Machine-learning estimates, not calculations

[ML-predicted DFT-HSE06] 4H-SiC, O_Si-Sc_Si (remark: shallow levels aren't counted): charge-state transition level (0/-) referenced to the VBM = 1.66 eV